Task: estimate the ML-r2SCAN+rVV10 result for Be2CdGa2Se4O2 (Pnma).
Answer: width of the widest forbidden frequency range between phonon bands 219 cm⁻¹